Surrogate-model predictions

HfO$_2$ (Pca2$_1$, orthorhombic), interstitial N (N$_\text{i}$) diffusion, polar orthorhombic, +3 charge state | estimated DFT (r2SCAN) | migration barrier 0.89 eV
Al2O3 (C2/m), Ta migration by the interstitial mechanism, θ-phase, charge +2 | ML-estimated DFT (r2SCAN) | migration barrier 1.4 eV
SiO$_2$ (P3$_2$21, trigonal), V$_\text{O}$-mediated I$_\text{O}$ diffusion, α-quartz, +1 charge state | ML-predicted hybrid DFT (HSE06) | migration barrier 4.62 eV
InP (F-43m), Sc migration by the interstitial mechanism, zinc-blende, charge +3 | ML-estimated DFT (r2SCAN) | migration barrier 1.65 eV
SnO (P4/nmm, tetragonal), interstitial Cr (Cr$_\text{i}$) diffusion, tetragonal, +2 charge state | ML-estimated hybrid DFT (HSE06) | migration barrier 0.76 eV
ZnO, interstitial C (C$_\text{i}$) diffusion, neutral | ML-DFT (r2SCAN) | migration barrier 1.38 eV
C (Fd$\bar{3}$m, cubic), interstitial Ag (Ag$_\text{i}$) diffusion, diamond-cubic, neutral | ML-estimated DFT (r2SCAN) | migration barrier 3.64 eV
CaF$_2$ (Fm$\bar{3}$m, cubic), interstitial S (S$_\text{i}$) diffusion, fluorite-type, +2 charge state | ML-predicted hybrid DFT (HSE06) | migration barrier 1.35 eV
SiC (P6$_3$mc, hexagonal), V$_\text{Si}$-mediated Co$_\text{Si}$ diffusion, 4H, -2 charge state | ML-DFT (r2SCAN) | migration barrier 3.12 eV
ZrO2 (P21/c), vanadium migration by the interstitial mechanism, monoclinic, charge +4 | estimated hybrid DFT (HSE06) | migration barrier 2.14 eV
TiO2 (P42/mnm), Ag migration by the vacancy mechanism, rutile, on Ti's site, paired with a vacancy of Ti, charge -6 | ML-estimated DFT (r2SCAN) | migration barrier 1.76 eV
BN (F$\bar{4}$3m, cubic), interstitial Cu (Cu$_\text{i}$) diffusion, zinc-blende, neutral | ML-predicted DFT (r2SCAN) | migration barrier 0.54 eV